crystalline SrMgN2 gate on a-ZrO2 | ML-DFT (r2SCAN) (remark: a learned potential made the glass) | unrelaxed W_sep: 2.7 J/m^2
crystalline IrW on amorphous ZrO2 | ML-DFT (r2SCAN) (remark: a learned potential made the glass) | unrelaxed W_sep: 3.1 J/m^2
crystalline MoWC2 on amorphous Al2O3 with 7 O/nm² between them | ML-DFT (r2SCAN) (remark: a learned potential made the glass) | unrelaxed W_sep: 1.8 J/m^2
crystalline Mo3TaN4 gate on a-Al2O3 | ML-DFT (r2SCAN) (remark: a learned potential made the glass) | unrelaxed W_sep: 1.6 J/m^2
Mo3Nb on amorphous HfSiO4 with 2 O/nm² between them | ML-DFT (r2SCAN) (remark: a learned potential made the glass) | unrelaxed W_sep: 1.8 J/m^2
Mg3Bi on amorphous Al2O3 | ML-DFT (r2SCAN) (remark: a learned potential made the glass) | unrelaxed W_sep: 1.5 J/m^2
largely disordered Sc3Ir gate on a-ZrO2 | ML-DFT (r2SCAN) (remark: a learned potential made the glass) | unrelaxed W_sep: 4.8 J/m^2
Ir3Re gate on a-Al2O3 | ML-DFT (r2SCAN) (remark: a learned potential made the glass) | unrelaxed W_sep: 1.6 J/m^2
largely disordered HfRu gate on a-HfSiO4 | ML-DFT (r2SCAN) (remark: a learned potential made the glass) | unrelaxed W_sep: 3.0 J/m^2
Ti3Mo gate on a-SiO2 | ML-DFT (r2SCAN) (remark: a learned potential made the glass) | unrelaxed W_sep: 3.2 J/m^2
crystalline Ti3HfN4 gate on a-HfO2 | ML-DFT (r2SCAN) (remark: a learned potential made the glass) | unrelaxed W_sep: 2.0 J/m^2
Mo3Ti gate on a-Al2O3 | ML-DFT (r2SCAN) (remark: a learned potential made the glass) | unrelaxed W_sep: 2.7 J/m^2
Ta3Sc on amorphous HfO2 with 4.5 O/nm² between them | ML-DFT (r2SCAN) (remark: a learned potential made the glass) | unrelaxed W_sep: 3.7 J/m^2
ScW gate on a-ZrO2, interfacial oxygen 7 nm⁻² | ML-DFT (r2SCAN) (remark: a learned potential made the glass) | unrelaxed W_sep: 3.8 J/m^2
AuHf gate on a-Al2O3, interfacial oxygen 2 nm⁻² | ML-DFT (r2SCAN) (remark: a learned potential made the glass) | unrelaxed W_sep: 2.9 J/m^2
crystalline IrN on amorphous Al2O3 | ML-DFT (r2SCAN) (remark: a learned potential made the glass) | unrelaxed W_sep: 1.4 J/m^2